Estimates, from a fitted model

# ML-estimated work function [eV]; ML-estimated melting point T_m [kelvins]; ML-estimated Debye characteristic temperature [K]
tetragonal CsNi2As2 (I4/mmm, No. 139): 1.3 1300 190
TmV8W2: 3.5 1900 330
Ba0.16La0.84B6: 2.5 2900 760
NaCa2O4: 3.8 1400 460
Li3PS2Se2: 5.1 910 260
Bi1.75Sb0.25Te1.2S1.8: 5.3 940 170
Ba2Sb2Te5: 4.5 1100 170
Cd1.45Sn0.55S2: 4.8 1100 240